Values estimated by a neural network for real and hypothetical materials

Crystal, Symmetry, Functional, Interband ε2 (1.5 eV)
Ti2Pd3Cu4, "C2/m, #12", ML-DFT (r2SCAN), 28.0